1. TlPd(BF4)F2 (P1): ML-HSE06 electronic polarisability 11.7 Å³ per formula unit
2. BeAl2 (P31m, trigonal): ML-r2SCAN highest plasma frequency 9.21 eV
3. Sr2TiMoO6 (I4/mmm, tetragonal): ML-r2SCAN+U highest phonon frequency 835 cm-1
4. FeWAl6 (P4/mmm, tetragonal): ML-r2SCAN absorption of a small sphere in water (400 to 700 nm) 7.40 μm²/μm³
5. Cu2ZnSiTe2S2 (Pm, monoclinic): ML-r2SCAN mean phonon frequency 182 cm-1
6. Ba2Ra3Ge5F30 (P1, triclinic): ML-r2SCAN shifted to the HSE06 gap predicted onset above band gap 0.333 eV
7. SrSc2(SO3)4 (P-1, triclinic): ML-r2SCAN strongest infrared line's intensity 2988 km/mol
8. SrHgFe2As2F2 (P4mm, tetragonal): ML-r2SCAN isochoric specific heat at 298 K 0.311 J/(g K)
9. Cu2GeTeAsS6 (Pc): ML-r2SCAN+rVV10 states at Fermi level with spin-orbit coupling 0.272 per eV per atom
10. GdIr2B2 (Fddd, orthorhombic): ML-r2SCAN magnetisation 1.091 T
11. KNaTa2Ti2PoO12 (P1, triclinic): ML-r2SCAN volume 12.8 Å³/atom
12. InCr3Cu4 (I4/mmm, tetragonal): ML-r2SCAN transverse sound speed 2.60 km/s